Q: What does ML-r2SCAN meta-GGA give for W2MgPt in P-3m1, trigonal?
A: The width of hyperbolic range is 0.00 eV.

Task: estimate the ML-r2SCAN meta-GGA result for Ni2Hf3Zn2 in R3m, rhombohedral.
Answer: width of hyperbolic range 0.00 eV

Task: estimate the ML-r2SCAN meta-GGA result for RhAgZn2 in P4/mmm, tetragonal.
Answer: width of hyperbolic range 0.00 eV

Q: What does ML-r2SCAN meta-GGA give for SrAu6Mn4 in P-6m2?
A: The width of hyperbolic range is 0.00 eV.